(Gd,Sr)Ox-inserted amorphous SiO2/HfO2 (inserted cations: 50% Gd, 50% Sr) was studied in ML-r2SCAN meta-GGA (remark: a learned potential made the glass; this method failed a lab check; the HfO2 is largely crystalline), where its shift in threshold voltage equals -0.86 V.
a ZrZn2/AlN(10-10) stack was studied in ML-r2SCAN meta-GGA, where its interfacial energy equals 1.5 J m-2.
HfAg3Au3S5 (space group C2) was studied in ML-HSE06 hybrid DFT, where its predicted band gap Eg equals 2.2 eV.
the junction between GaAs and Al0.9375In0.0625As, coherently strained to (001)-oriented Si0.5Ge0.5 was studied in ML-HSE06 + SOC (remark: this method failed a lab check), where its CBO (In0.0625Al0.9375As − GaAs) equals 0.0 eV.
Within ML-r2SCAN+U, Tc3TiO8 (space group Pm) (remark: without LO-TO splitting) is found to have a highest Γ-point phonon frequency of 774 1/cm.
the junction between Hg0.375Cd0.4375Mg0.1875S0.5625Se0.25Te0.1875 and Ga0.625Al0.375As, coherently strained to (110)-oriented Hg0.1875Cd0.8125Se was studied in ML-HSE06 + SOC (remark: this method failed a lab check), where its VBO (Hg0.375Cd0.4375Mg0.1875S0.5625Se0.25Te0.1875 − Al0.375Ga0.625As) equals -0.7 eV.
Within ML-r2SCAN meta-GGA, the MoSiTc2(113) surface (space group P4/mmm) is found to have a work function Φ of 4.5 eV.
Within ML-r2SCAN with HSE06 band edges, a vacancy on the nitrogen sublattice in MgN2Zr (space group Pna2_1) (remark: further charges may be stable) is found to have an ε(-1/0) − Ev of 3.4 eV.
Within ML-r2SCAN on a learned potential's paths, Ni migration by the vacancy mechanism in La2CuNiO5 (space group C2/c) (path: the easiest) is found to have an E_mig of 2.6 eV.
Within ML-r2SCAN+rVV10, Mg(0001) on Hf-terminated HfB2(0001) (remark: this method failed a lab check) is found to have a work of separation (WoS) of 2.7 J m-2.
the junction between Ga0.4375In0.5625As and Ga0.0625Al0.9375As, coherently strained to (001)-oriented GaAs was studied in ML-HSE06 + SOC (remark: this method failed a lab check), where its CBO (Al0.9375Ga0.0625As − In0.5625Ga0.4375As) equals 0.6 eV.
Hg2TeSe (space group P-4m2) was studied in ML-HSE06 hybrid DFT, where its predicted band gap Eg equals 0.0 eV.